## triclinic Ca1 Ni12 Ru15 Sm2 (P1)
ML-r²SCAN results
plasma energy ħω_p (r2SCAN): 2.28 eV

## PdS2 monolayer supported on VS2
ML-r²SCAN+rVV10 with HSE06 band edges results
remark: this method failed a lab check
n-SBH: 1.44 eV

## MgCl2 (0001) [P-3m1]/ZnS (111)A [F-43m] heterostructure, coincidence cell 2
ML-r²SCAN+rVV10 with HSE06 band edges results
valence band offset of MgCl2 with respect to ZnS: -3.45 eV

## CdMgSe (Cd fraction 0.875)/MgSTe (Te fraction 0.6875) heterostructure, (110) orientation, at the in-plane lattice constant of MgSe0.1875Te0.8125
ML-HSE06 with spin–orbit coupling results
remark: this method failed a lab check
valence band offset of Cd0.875Mg0.125Se with respect to MgS0.3125Te0.6875: -0.06 eV

## orthorhombic Ba2 Ga2 Ge3 (Cmcm)
ML-r²SCAN results
heat of formation: -0.48 eV per atom

## rhombohedral Fe6 Ni2 O21 Pd2 W2 (R-3m)
ML-r²SCAN+U+rVV10 and HSE06 results
high-frequency dielectric constant: 5.92

## ScPd/ZnSe (001) interface
ML-r²SCAN with HSE06 band edges results
remark: this method failed a lab check
n-SBH: 0.66 eV

## (11-20)-oriented trigonal Ga3 In2 O9 Y1 surface (P-31m), from the bulk band edges
ML-HSE06 results
VBM depth below vacuum: 7.48 eV

## Cu2SiSe3 (010) [Cc] contacted by MoO2 (10-1) [P2_1/c]
ML-r²SCAN+rVV10 with HSE06 band edges results
remark: this method failed a lab check
n-SBH: 0.96 eV

## orthorhombic Al3 Ge3 La4 N13 Zn3 (C222_1)
ML-r²SCAN results
modulus of rigidity: 83 GPa

## trigonal Ag1 B9 C8 K2 N10 (P-31m), temperature: 300
ML-r²SCAN+rVV10 results
isotopically pure average lattice thermal conductivity at 300 K (r2SCAN, BTE): 30.6 W/mK

## In0.25Ga0.75As0.75Sb0.25/InAlP (In fraction 0.6875) heterostructure, (001) orientation, at the in-plane lattice constant of InP
ML-HSE06 with spin–orbit coupling results
remark: this method failed a lab check
valence band offset of In0.25Ga0.75As0.75Sb0.25 with respect to In0.6875Al0.3125P: 0.75 eV

## monoclinic Bi1 Mg6 O9 Y1 (P2_1/m)
ML-r²SCAN+U+rVV10 results
conduction-band effective mass: 0.63 m0

## bilayer InCl3
ML-r²SCAN+rVV10 results
remark: this method failed a lab check
work of separation: 0.170 J/m²

## BaMn(AsO4)2 (C2/m)
ML-r²SCAN+U results
incompressibility: 66 GPa

## rhombohedral S1 Si3 Te3 Y8 (R-3m)
ML-r²SCAN+rVV10 results
estimated bandgap energy: 0.00 eV

## (210)-oriented cubic O54 Y1 Zr26 surface (Fm-3m)
ML-r²SCAN results
surface energy: 1.37 J/m²

## GaAsP (P fraction 0.8125)/AlP heterostructure, (001) orientation, at the in-plane lattice constant of Al0.4375Ga0.5625P
ML-HSE06 with spin–orbit coupling results
remark: this method failed a lab check
valence band offset of GaAs0.1875P0.8125 with respect to AlP: 0.76 eV

## monoclinic Cl8 In2 Pb3 (C2/m)
ML-r²SCAN+rVV10 results
estimated bandgap energy: 2.88 eV

## Na(110) on MoSi2(001) (molybdenum disilicide structure)
ML-r²SCAN+rVV10 results
remark: this method failed a lab check
work of separation: 1.42 J/m²

## monoclinic Cu1 Mn1 O1 Te1 (P2_1/m)
ML-r²SCAN results
plasma frequency: 3.04 eV

## monoclinic Mg1 O6 Ra2 Te1 (P2_1/c)
ML-r²SCAN, quasi-harmonic to first order results
average linear CTE at 300 K (r2SCAN): 11.7 ppm/K

## (0001)-oriented trigonal Ge2 Ir1 V6 surface (P312)
ML-r²SCAN results
surface energy: 2.37 J/m²

## PbSe (100) [Fm-3m] on Ca4Sb2O (001) [I4/mmm]
ML-r²SCAN+rVV10 results
remark: this method failed a lab check
work of separation: 0.74 J/m²